Task: estimate the ML-r²SCAN result for Cu<sub>3</sub>(AsO<sub>4</sub>)<sub>2</sub> (P-1) (remark: without LO-TO splitting).
Answer: top zone-centre optical mode 850 cm-1

Q: What does ML-r²SCAN give for Ba<sub>5</sub>Sr<sub>5</sub>Al<sub>4</sub>Se<sub>16</sub> (C2/c) (remark: without LO-TO splitting)?
A: The top zone-centre optical mode is 404 cm-1.

Q: What does ML-r2SCAN+rVV10 give for CsErZnTe<sub>3</sub> (Cmcm) (remark: without LO-TO splitting)?
A: The top zone-centre optical mode is 186 cm-1.

Task: estimate the ML-r²SCAN result for Ca<sub>2</sub>V<sub>2</sub>S<sub>7</sub> (P2<sub>1</sub>/c) (remark: without LO-TO splitting).
Answer: top zone-centre optical mode 531 cm-1

Task: estimate the ML-r²SCAN result for NaVO<sub>3</sub>NH<sub>3</sub> (P6<sub>3</sub>) (remark: without LO-TO splitting).
Answer: top zone-centre optical mode 3439 cm-1

Task: estimate the ML-r2SCAN+U result for Sr2CoSi2O7 (C2/c) (remark: without LO-TO splitting).
Answer: top zone-centre optical mode 1026 cm-1

Q: What does ML-r2SCANh give for LiErMo<sub>2</sub>O<sub>8</sub> (I-4) (remark: without LO-TO splitting)?
A: The top zone-centre optical mode is 918 cm-1.

Q: What does ML-r2SCAN+rVV10 give for NiHf<sub>3</sub>S<sub>6</sub> (P31m) (remark: without LO-TO splitting)?
A: The top zone-centre optical mode is 365 cm-1.